None of the values below was calculated or measured; each is a machine-learned estimate of what the named method would yield. Some random noise has been added.

Evaluating the separation energy per unit area (after relaxation, impurity kept on the side that minimizes the energy) for KCl (001) (rock salt structure) covered first with an amount of nitrogen equivalent to 1 ML and then with Sb (0001) (remark: not checked against measurements) with ML-r2SCAN meta-GGA gives 0.05 J/m2.
Modelling an interface holding 0.27 ML of nitrogen between Pd (111) and TiO$_{2}$ (101) (rutile structure) (remark: not checked against measurements) with ML-r2SCAN meta-GGA, one finds that the relaxed separation work (lower of the values for leaving the impurity on the film or on the substrate) is 0.2 J/m2.
The value we adopt for the ML-r²SCAN+rVV10 work of adhesion (energy per area to part the interface into relaxed surfaces, leaving the impurity where the energy is lower) of the Au (001)/TaB (101) (CrB structure) interface with 10.2 atoms/nm² of chlorine (remark: this method has passed no lab check, and failed one on pairs that react) is 0.62 J/m2.
System: the Au (001)/HfSiO$_{4}$ (100) (zircon structure) boundary decorated with 8.9e14 atoms/cm² of oxygen (remark: this method failed a lab check: a work of adhesion's change between two substrates); functional: ML-r²SCAN+rVV10; separation energy per unit area (after relaxation, impurity kept on the side that minimizes the energy): 0.70 J/m2.
System: the Ru (0001)-on-SrF$_{2}$ (110) (fluorite structure) interface carrying an amount of aluminum equivalent to 1/2 ML (remark: not checked against measurements); functional: ML-r2SCAN meta-GGA; film-substrate work of separation (including relaxation, with the impurity remaining on the surface where it is more stable): about 0.6 J/m2.
With exchange and correlation described by ML-r2SCAN meta-GGA, the relaxed work of separation (impurity left on the energetically preferred surface) for the Pt (001)/Pd-terminated PdCoO$_{2}$ (0001) (delafossite structure) interface after the addition of 12.2 oxygen atoms per square nanometre (remark: not checked against measurements) is 2.50 J/m2.
Within the ML-r2SCAN meta-GGA approximation, the separation energy per unit area (after relaxation, impurity kept on the side that minimizes the energy) for Be (0001) on MoB$_{2}$ (10$\bar{1}$4) (rhombohedral MoB$_{2}$ structure) with 0.38 ML of oxygen where the two meet (remark: not checked against measurements) takes the value 0.6 J/m2.
Note that the ML-r²SCAN+rVV10 relaxed work of adhesion for Nb (110)/MgO (001) (rock salt structure) with chlorine at 7.1 atoms per nm² between film and substrate (remark: this method failed a lab check: a work of adhesion's change between two substrates) is 0.49 J/m2.
